Neural-network predictions for real and hypothetical materials.

[ML-DFT-r2SCAN] Y3Ir2Sn9 (Immm): total DOS at the Fermi energy = 0.360 per eV per atom
[ML-DFT-r2SCAN] Ca4Cu2Ge3 (C2/m): total DOS at the Fermi energy = 0.425 per eV per atom